Surrogate-model predictions

monoclinic HfO2 in P21/c, Sn on Hf's site next to interstitial H by ML-predicted HSE (remark: shallow levels aren't counted) -> (-3/-1) defect level above the top of the valence band 4.81 eV